Surrogate-model predictions

[surrogate r²SCAN+rVV10] film of MgAu(110) [Pm3̄m] on Hf₅Si₃(101̄1) [P6₃/mcm]: work of separation = 2.3 J/m²
[surrogate r²SCAN+rVV10] film of NiAl(110) [Pm3̄m] on Sc₄C₃(110) [I4̄3d] (remark: this method failed a lab check: work of separation): work of separation = 1.8 J/m²
[surrogate r²SCAN+rVV10] film of BaGeO₃(001) [P2₁2₁2₁] on Ta₂O₅(100) [C2/c]: work of separation = 0.9 J/m²
[surrogate r²SCAN+rVV10] film of YAg(111) [Pm3̄m] on ThSe₂(001) [Pnma] (remark: this method failed a lab check: work of separation): work of separation = 1.6 J/m²
[surrogate r²SCAN+rVV10] Li(110)/GeO₂(110) (rutile structure) (remark: this method failed a lab check: a work of adhesion's change between two substrates): work of separation = 2.4 J/m²
[surrogate r²SCAN+rVV10] film of ZrGeO₄(001) [I4₁/a] on Ca₃SnO(100) [Pm3̄m]: work of separation = 1.4 J/m²
[surrogate r²SCAN+rVV10] Pnma NiGe(011) on I4/mmm Sr4P2O(110) (remark: this method failed a lab check: work of separation): work of separation = 1 J/m²
[surrogate r²SCAN+rVV10] film of Ag(100) [Fm3̄m] on In₂Ge₂O₇(010) [C2/m] (remark: this method failed a lab check: work of separation): work of separation = 1.3 J/m²
[surrogate r²SCAN+rVV10] film of NbP(001) [I4₁md] on RhTe(101̄0) [P6₃/mmc]: work of separation = 2.7 J/m²
[surrogate r²SCAN+rVV10] film of NbSe₂(0001) [P6₃/mmc] on K₂PtS₂(011) [Immm] (remark: this method failed a lab check: work of separation): work of separation = 0.5 J/m²
[surrogate r²SCAN+rVV10] film of HfRu(110) [Pm3̄m] on HgIn(011̄2) [R3̄m]: work of separation = 2.4 J/m²
[surrogate r²SCAN+rVV10] film of Ni₃Se₂(011̄2) [R32] on ZnSnAs₂(101) [I4̄2d] (remark: this method failed a lab check: work of separation): work of separation = 0.7 J/m²